Estimates only: a machine-learned model predicted what each named method would give, and no value below is a calculation or measurement. Some random noise has been added.

We report the ML-estimated HSE06 cluster binding energy (isolated neutral vacancy and dopants minus the neutral cluster) for the Te2InV complex in Ge as about 5.70 eV.
Based on ML-estimated r2SCAN, the bulk-to-interface segregation energy for the Co interstitial placed at the Lu3Si5-on-Si(111) interface (remark: an idealized interface) is estimated at -2.21 eV.
We report the ML-estimated HSE06 complex binding energy for neutral defects (positive if bound) for Br on Ge's site next to interstitial F in zinc-blende SiGe (F-43m, an ordered alloy) as about 2.3 eV.
The predicted binding energy (positive if they attract) (between neutral defects) for the F_Ge–Sr_Si pair in zincblende Si0.5Ge0.5 (F-43m, an ordered alloy), using ML-estimated HSE06, is 3.9 eV.
The ML-estimated HSE06 number for the binding energy Eb for neutral pair from neutral constituents (isolated defects minus complex) of As on O's site next to interstitial Sc in rhombohedral LaAlO3 (R-3c) is about 5.6 eV.
Next is an overlayer of CuZn(110) on TaSi2(11-21) with 9.6 atoms of N per square nanometre at the buried interface (remark: this method has passed no lab check, and failed one on pairs that react), where ML-estimated r2SCAN+rVV10 puts the interfacial work of separation at about 0.98 J m-2.
In this work, the complex binding energy (neutral pair from neutral constituents, positive = bound) for Cu on Si's site next to vanadium on Si's site in diamond cubic Si (Fd-3m) at the ML-estimated HSE06 level is 1.91 eV.
In the ML-estimated r2SCAN description of the ErSi (CrB type)/Ge(001) heterointerface hosting Li at an interstitial site (remark: an idealized interface), the segregation energy (minimum dopant energy over interface sites minus its energy within the semiconductor) is about -0.26 eV.
Our ML-estimated r2SCAN estimate of the relaxed separation work (lower of the values for leaving the impurity on the film or on the substrate) for the interface between Cu(001) and WC-terminated W2C(110) containing 1.3e15 atoms/cm² of P (remark: not checked against measurements) is 1.47 J m-2.
The entry for Cl at an interstitial site at the buried interface of ScSn2-covered Si(110) (remark: an idealized interface) records the ML-estimated r2SCAN dopant segregation energy (positive if the dopant prefers the semiconductor interior to every interface site) as -4.65 eV.
The interface segregation energy (lowest-energy interface site minus semiconductor bulk site) obtained with ML-estimated r2SCAN for an interstitial Fe atom at the interface of Ge(001) with an overlayer of Gd3Si5 (remark: an idealized interface) is -3.5 eV.
For the relaxed work of separation of the Ag(111)/α-cristobalite-structured SiO2(111) junction incorporating S at a coverage of 0.47 ML (remark: this method failed a lab check: a work of adhesion's change between two substrates), ML-estimated r2SCAN+rVV10 yields about 0.5 J m-2.
Checked the ML-estimated HSE06 pairing energy (energy cost of separating the pair) for neutral pair from neutral constituents for a pair made of substitutional Co and substitutional vanadium in diamond cubic Si (Fd-3m, no. 227) and got about 2.36 eV.
The entry for an overlayer of In(101) on LiF(001) with 5.4 N atoms per square nanometre at the buried interface (remark: not checked against measurements) records the ML-estimated r2SCAN relaxed adhesion energy (work per area to split the interface, minimized over which surface keeps the impurity) as 0.3 J m-2.
System: a defect pair of Au in an interstitial position and a native O interstitial in anatase (TiO2); functional: ML-estimated HSE06; pair binding energy (neutral defects, positive means attraction): about 0.0 eV.
Within ML-estimated HSE06, the complex binding energy (positive means attraction) for neutral defects for an O self-interstitial neighboring Zr in an interstitial position (O(i)–Zr(i)) in cubic scandia comes to 6.67 eV.
